In place of calculations or measurements, all entries below give a machine-learned model's estimate of what the named method would yield. Some random noise has been added.

At the ML-r²SCAN level, the interfacial dopant segregation energy for the As-on-Si substitution at the Ta/Si(110) interface (remark: an idealized interface) is -0.80 eV.
The table lists the ML-HSE06 association energy (neutral defects, positive means attraction) for an iron interstitial paired with a tungsten substitutional on zirconium in ordered Hf0.5Zr0.5O2 (Pc, #7, modeled as an ordered alloy) as 3.4 eV.
Note that the ML-HSE06 binding energy (neutral defects, positive if bound) for Ru on Si's site next to Sr on Si's site in diamond cubic Si (Fd-3m) is 2.35 eV.
For the solute segregation energy (energy with the dopant at its preferred interface site less that with it in the semiconductor) for interstitial Al at the plane of contact between RhSi and Si(110) (remark: an idealized interface), the ML-r²SCAN value is -2.7 eV.
The ML-r²SCAN functional places the work of separation (relaxed, with the impurity staying on whichever surface gives the lower energy) for In(101)/NbSi2(0001) with 2/3 ML of H between film and substrate (remark: not checked against measurements) at 1.0 J/m².
What does ML-r²SCAN give for the film-substrate work of separation (including relaxation, with the impurity remaining on the surface where it is more stable) of the Cu(111)-on-NiGe(111) interface carrying Si at a dose of 1.1e15 cm^-2 (remark: not checked against measurements)? about 1.6 J/m².
For reference, the ML-HSE06 pairwise binding energy for an empty W lattice site directly beside Y occupying one W site in 1L WS2 (remark: all defects neutral) is about 1.09 eV.
Property: impurity-modified work of separation; system: Al(111) on N-terminated Ti3AlN(001) with F at 0.42 monolayer coverage trapped beneath the film (remark: not checked against measurements); ML-r²SCAN value: 0.6 J/m².
When interstitial C added to a complex of one vacancy and three C on adjoining lattice sites in Si is treated with ML-HSE06, the interstitial trapping energy (energy before capture minus energy after, neutral charge states throughout) is 3.1 eV.
Density functional theory with ML-r²SCAN puts the relaxed separation work (lower of the values for leaving the impurity on the film or on the substrate) for the Ag(111)/rock salt-type TaN(001) boundary decorated with 1.3e15 H atoms per square centimetre (remark: not checked against measurements) at 0.97 J/m².
As for a layer of Re(0001) on a substrate of ZnO(10-10) with 9.9e14 F atoms per square centimetre sandwiched between them (remark: not checked against measurements), the work of separation with ML-r²SCAN comes out at 0.6 J/m².
For Au_Si–La_Si in zinc-blende Si₀.₅Ge₀.₅ (No. 216, ordered alloy), the pairing energy for neutral pair from neutral constituents (positive if bound) at the ML-HSE06 level of theory is 0.99 eV.
ML-r²SCAN relaxed separation energy per unit area for the Cd(0001)/CaO(110) junction incorporating 8.0 O atoms per square nanometre (remark: not checked against measurements): about 1.3 J/m².
For C on a host lattice site at the interface of Ge(100) with an overlayer of a-TiZrO4 (remark: an idealized interface; a learned potential made the glass), the segregation energy (minimum dopant energy over interface sites minus its energy within the semiconductor) at the ML-r²SCAN level of theory is -1.3 eV.
If you need the Eb (neutral pair from neutral constituents, isolated defects minus complex) for the complex formed by Cu substituting for Si and W substituting for Ge in zinc-blende SiGe (ordered mixed crystal), ML-HSE06 gives about 0.6 eV.
Q: What is the ML-HSE06 E_b (positive if bound) for neutral pair from neutral constituents for the Mo–vacancy complex (Mo(Ge)–V(Ge)) in tetragonal germania? A: 3.7 eV.
For a defect pair of Mg replacing Zn and the Fe interstitial in B4 zinc(II) oxide, the association energy (> 0 is attractive) for neutral defects expected from ML-HSE06 is 1.2 eV.
For the vacancy-dopant cluster Bi2V in diamond cubic silicon after capturing a single Cl interstitial, the interstitial trapping energy (energy before capture minus energy after, neutral charge states throughout) at the ML-HSE06 level of theory is 3.1 eV.
